Estimated by a model fitted to DFT

We ran ML-HSE06 on F occupying one O site immediately neighbouring a single C atom replacing Hf in monoclinic HfO2 and found that its stabilization energy of the pair in C_Hf(+1) + F_O(+1) → C_Hf–F_O(+2) is 0.55 eV.
We ran ML-predicted HSE06 on a complex of Sb at a site normally held by Si and the La_Hf substitutional defect at nearest-neighbour separation in hafnon, HfSiO4 and found that its Fermi-level-dependent binding energy at the conduction band's bottom is -0.65 eV.
We ran ML-estimated HSE06 on one O atom in an interstitial position directly beside the Ga-on-C substitution in 4H-SiC (remark: shallow levels aren't counted) and found that its transition level above valence band (-1/-3) is 2.95 eV.
When the oxygen vacancy beside substitutional aluminum on the zirconium sublattice in HfZrO4 (Pc) (an ordered alloy) is calculated with ML-predicted HSE06, the equilibrium binding energy at the conduction band's bottom is -0.25 eV.